Machine-learning estimates, not calculations

Crystal; Space group; System; Theory; Migration barrier [eV]
elemental silicon; -; Sb_i diffusion, -1 charge state; ML-predicted DFT-HSE06; 0.86
SiC; F-43m; P migration by the interstitial mechanism, 3C, charge +1; estimated DFT-r2SCAN; 1.89
Ge; Fd-3m; Mn migration by the interstitial mechanism, diamond-cubic, charge +3; ML-estimated DFT-r2SCAN; 0.6
cadmium(II) telluride; -; In_i diffusion, +1 charge state; ML-estimated DFT-HSE06; 0.92